Estimated by a model fitted to DFT

P63mc MgTe(11-20) on Pnma BiF3(101) | ML-r2SCAN+rVV10 | work of separation W_sep 0.84 J/m²
TmTl(111) (Pm-3m) on Ni(110) (Fm-3m) | ML-r2SCAN+rVV10 | work of separation W_sep 3.37 J/m²
NiSb(10-10) (P6₃/mmc) on V₂B₃(111) (Cmcm) | ML-r2SCAN+rVV10 | work of separation W_sep 1.72 J/m²
Sn(100) (I4₁/amd) on Rh₂P(110) (Fm-3m) | ML-r2SCAN+rVV10 | work of separation W_sep 2.15 J/m²
I4/mcm Zr2Ni(211) on Fm-3m Ni(100) | ML-r2SCAN+rVV10 | work of separation W_sep 4.53 J/m²
Sr₃P₄(100) (Fdd2) on BaZrO₃(100) (Pm-3m) | ML-r2SCAN+rVV10 | work of separation W_sep 0.77 J/m²
R-3m RbTmS2(10-11) on P42/mnm CoF2(100) | ML-r2SCAN+rVV10 | work of separation W_sep 0.67 J/m²
WC(11-20) (P-6m2) on CsAgO(110) (I4/m) | ML-r2SCAN+rVV10 (remark: this method failed a lab check: work of separation) | work of separation W_sep 1.18 J/m²
R-3m MgB9N(0001) on C2/c Nb2O5(100) | ML-r2SCAN+rVV10 | work of separation W_sep 1.76 J/m²
P-3m1 PtSe2(0001) on I4/mcm RbN3(001) | ML-r2SCAN+rVV10 (remark: this method failed a lab check: work of separation) | work of separation W_sep 0.21 J/m²
Hf(10-11) (P6₃/mmc) on MoN(11-20) (P6₃mc) | ML-r2SCAN+rVV10 | work of separation W_sep 4.62 J/m²
Cu₃TaS₄(100) (P-43m) on AlGaAs₂(001) (P-4m2) [zincblende (100)] | ML-r2SCAN+rVV10 | work of separation W_sep 1 J/m²
Tc(0001) (P6₃/mmc) on HfGe₂(010) (Cmcm) | ML-r2SCAN+rVV10 | work of separation W_sep 3.75 J/m²
PdCoO₂(01-12) (R-3m) on BP(111)B (F-43m) | ML-r2SCAN+rVV10 (remark: this method failed a lab check: work of separation) | work of separation W_sep 1.64 J/m²
TiW(110) (Fd-3m) [bcc (110)] on ErNiSb(110) (F-43m) | ML-r2SCAN+rVV10 (remark: this method failed a lab check: work of separation) | work of separation W_sep 3.46 J/m²
RuAl(110) (Pm-3m) on DyH₂(110) (Fm-3m) | ML-r2SCAN+rVV10 | work of separation W_sep 2.39 J/m²
TiSi(110) (Pnma) on LaSn₃(100) (Pm-3m) | ML-r2SCAN+rVV10 | work of separation W_sep 1.87 J/m²
Zr₃Te(100) (I-4) on ZnIn₂Se₄(001) (I-4) | ML-r2SCAN+rVV10 (remark: this method failed a lab check: work of separation) | work of separation W_sep 2.37 J/m²
Hf(10-11) (P6₃/mmc) on NbP(001) (I4₁md) | ML-r2SCAN+rVV10 | work of separation W_sep 4.32 J/m²
TaB₂(10-11) (P6/mmm) on GeSe(100) (Pnma) | ML-r2SCAN+rVV10 (remark: this method failed a lab check: work of separation) | work of separation W_sep 0.91 J/m²
AgLaOS(001) (P4/nmm) on Cu₃NbSe₄(100) (P-43m) | ML-r2SCAN+rVV10 | work of separation W_sep 1.32 J/m²
Fm-3m Co2MnGa(110) on I-42d CaGeN2(001) | ML-r2SCAN+rVV10 (remark: this method failed a lab check: work of separation) | work of separation W_sep 2.43 J/m²
Pd(111) on Sr-ended SrVO3(001) (cubic perovskite structure) | ML-r2SCAN+rVV10 (remark: this method has passed no lab check, and failed one on pairs that react) | work of separation W_sep 1.5 J/m²
Nb(110) on Mo₂B(101) (CuAl2 structure) | ML-r2SCAN+rVV10 (remark: this method has passed no lab check, and failed one on pairs that react) | work of separation W_sep 4.96 J/m²
Ca₃SnO(110) (Pm-3m) on Ba₂HfS₄(001) (I4/mmm) | ML-r2SCAN+rVV10 | work of separation W_sep 0.69 J/m²
Ru(0001) (P6₃/mmc) on HfW₂(111) (Fd-3m) | ML-r2SCAN+rVV10 | work of separation W_sep 5.98 J/m²
Pnnm CrB4(101) on R-3m SrCN2(01-12) | ML-r2SCAN+rVV10 (remark: this method failed a lab check: work of separation) | work of separation W_sep 1.13 J/m²
P63/mmc NiSb(0001) on I41md NbP(101) | ML-r2SCAN+rVV10 | work of separation W_sep 3.31 J/m²
F-43m GaAs(111)B on R-3m Cs2O(0001) | ML-r2SCAN+rVV10 | work of separation W_sep 0.56 J/m²
Nb₃Sn(111) (Pm-3n) on Cu(100) (Fm-3m) | ML-r2SCAN+rVV10 | work of separation W_sep 3.15 J/m²
SiC₂N₄(110) (Pn-3m) on CuAlSe₂(110) (I-42d) | ML-r2SCAN+rVV10 | work of separation W_sep 0.49 J/m²
R-3m Bi3Se4(0001) on R-3m RbNdS2(0001) | ML-r2SCAN+rVV10 (remark: this method failed a lab check: work of separation) | work of separation W_sep 0.25 J/m²